Approximate values from a learned model for possibly hypothetical materials (not calculations)

With ML-r2SCAN meta-GGA, we obtain for the (11-1) surface of Ta44PdB90 (space group C2/m) a workfunction of 4.46 eV.